| compound | space group | method | remark | result |
|---|---|---|---|---|
| Hf₂Ga in contact with N-terminated diamond(111) | - | ML-r2SCAN with HSE06 band edges | this method failed a lab check | electron barrier 1.7 eV |
| Mg₃₀HgZnSe₃₁ | Pm | ML-HSE06 | - | estimated band gap 2.4 eV |
| junction between potassium niobate and AgTa₀.₅Nb₀.₅O₃, (001) orientation, at the in-plane lattice constant of LaScO₃ | - | an ML model of a dielectric-dependent hybrid + SOC | this method failed a lab check | electron barrier from the first layer into the second 0.3 eV |
| Ba₄Na₂GeO₇ | P-6c2 | ML-r2SCANh | - | estimated band gap 3.7 eV |